Estimates, from a fitted model

For each compound: ML-estimated formation enthalpy [eV/atom]; ML-estimated average atomic volume [Å³]
Rb2PoI6, -0.89 44
CaUO4, -3.44 13.3
PuBi2 [#191], -0.58 29
protactinium(IV) fluoride, -4.04 14.2
ThTe3Se3O14, -1.46 15.1
UFeTe4, -0.56 27
SrPuS3, -2.11 25
U0.3Np0.7O2, -3.70 13.5
Np2S5, -1.55 21
Pu5Ag3, -0.19 25
ThPbO4, -2.56 14.1
actinium triiodide, -1.88 41
F5Pa [#12], -3.87 15.2
Ru2ThGa, -0.54 17.8
PuTi2O6, -3.38 12.0
U3Mn9O11, -2.27 12.3